Values estimated by a neural network for possibly hypothetical materials

With ML-r²SCAN, we obtain for SnAg₂HfF₈ (Pmmm, orthorhombic) an estimated minimum direct energy gap of 2.97 eV.

With ML-HSE06, we obtain for Rb₂GeTe₂S (P1̄, triclinic) an estimated minimum direct energy gap of 2.22 eV.